To the reader: each result here is what a machine-learned model estimates the named functional would give, not a calculation or measurement. Some random noise has been added.

Going by ML-predicted r2SCAN, the segregation energy (minimum dopant energy over interface sites minus its energy within the semiconductor) for a substitutional Mg atom at the interface that SiGe(110) forms with Pt3Si (remark: an idealized interface) should be -2.28 eV.
For an interface holding 1.1e15 Zr atoms per square centimetre between Pb(001) and NiSi(011) (MnP structure) (remark: not checked against measurements), the work of separation after relaxation at the ML-predicted r2SCAN level of theory is about 1.92 J/m2.
For the Sc_i defect with the Li-on-Ge substitution as its nearest neighbour in SiGe, ordered as zinc blende (the real alloy is random), the association energy (energy released on pairing, with all species neutral) expected from ML-predicted HSE06 is 3.0 eV.
ML-predicted r2SCAN interfacial segregation energy for the Ca/Si(111) interface with Mg substituting for Si (remark: an idealized interface): -1.3 eV.
Note on the Tl(0001)/MgF2(101) (rutile structure) interface after the addition of 1.10 ML of Mn (remark: this method failed a lab check: a work of adhesion's change between two substrates): separation energy per unit area (after relaxation, impurity kept on the side that minimizes the energy) with ML-predicted r2SCAN+rVV10 is 0.3 J/m².
For the Na(110)/Sn-ended 211 MAX-type Zr2SnC(0001) boundary decorated with 1.2e15 atoms/cm² of C (remark: this method has passed no lab check, and failed one on pairs that react), ML-predicted r2SCAN+rVV10 gives the work of adhesion (energy per area to part the interface into relaxed surfaces, leaving the impurity where the energy is lower) as about 0.5 J/m².
Next is the Mg(0001)/LaB6(111) (calcium hexaboride structure) interface after the addition of 2.5e14 atoms/cm² of B (remark: not checked against measurements), where ML-predicted r2SCAN puts the interfacial work of separation at 1.40 J/m².
Based on ML-predicted HSE06, the pair binding energy (energy of the isolated neutral defects minus that of the neutral pair) for Sb on the O sublattice and an extra Na atom between lattice sites in adjacent positions in the rutile TiO2 lattice is estimated at about 0.7 eV.
Property: binding energy (energy released when two neutral defects form a neutral pair); system: a pair of adjacent defects in SiGe comprising substitutional P on the Si site and substitutional Pt on the Ge site; ML-predicted HSE06 value: about 1.7 eV.
Note that the ML-predicted r2SCAN+rVV10 interfacial work of separation (both surfaces relaxed, impurity retained by the one that binds it more strongly) for the interface between Cr(110) and rock salt-type ZrN(110) containing 11.3 atoms of H per square nanometre (remark: this method has passed no lab check, and failed one on pairs that react) is 2.6 J/m².
With the ML-predicted HSE06 functional, the defect-defect binding energy for the nearest-neighbour configuration of the Hf_i defect and the Cr_i defect in SiGe, ordered as zinc blende (the real alloy is random) (remark: all defects neutral) works out to 1.15 eV.
For one Ti atom in an interstitial position and the Cr interstitial in adjacent positions in the rutile SnO2 lattice (remark: all defects neutral), the defect-defect binding energy expected from ML-predicted HSE06 is about 0.6 eV.
ML-predicted HSE06 predicts the complex binding energy (sum of the two neutral formation energies minus that of the neutral pair) for a vacancy left by a missing S atom in the first coordination shell of Re substituting for Zn in ZnS (F-43m) to be 0.80 eV.
Note on a complex of one Cu atom in an interstitial position and the Cu interstitial at nearest-neighbour separation in Ge (Fd-3m): association energy (energy released on pairing, with all species neutral) with ML-predicted HSE06 is 0.38 eV.
